Machine-learning estimates, not calculations

ML-r2SCAN run on Y2O3, +2 state of the interstitial Cu atom, bixbyite finished: migration barrier = 0.87 eV
ML-r2SCAN run on ZnS, W on the Zn site paired with a Zn vacancy in the -2 charge state, zinc-blende finished: migration enthalpy = 1.77 eV
estimated r2SCAN run on zinc-blende GaP, diffusing W interstitials, q = +3 finished: activation energy for migration = 1.78 eV
estimated r2SCAN run on SrTiO3 (I4/mcm), Ga migration by the interstitial mechanism, tetragonal, charge +1 finished: migration barrier = 0.91 eV
surrogate HSE06 run on ZnTe (F-43m), Re on Zn moving with a neighbouring V_Zn in the +1 charge state, zinc-blende finished: migration barrier = 2.01 eV
ML-HSE06 run on monoclinic ZrO2, +6 state of the interstitial Cr atom finished: activation energy for migration = 2.06 eV
ML-predicted r2SCAN run on CaF2 (Fm-3m), Ge interstitial, q = +2, fluorite-type finished: migration barrier = 1.86 eV
ML-predicted HSE06 run on MoS2, Ru interstitial [0], bulk 2H finished: migration barrier = 1.4 eV
ML-r2SCAN run on Rh (Fm-3m), substitutional In on the Rh sublattice diffusing with a Rh vacancy, fcc finished: long-range migration barrier = 2.07 eV
ML-estimated r2SCAN run on Hf0.5Zr0.5O2 in hafnia's polar orthorhombic form, with Hf and Zr in alternate (001) planes, -1 state of Al in interstitial configuration finished: long-range migration barrier = 1.49 eV
ML-estimated HSE06 run on wurtzite GaN, Ni interstitial, q = +1 finished: diffusion barrier = 0.81 eV
ML-estimated r2SCAN run on SnO (P4/nmm), Mo_i carrying total charge +4, tetragonal finished: migration energy = 1.25 eV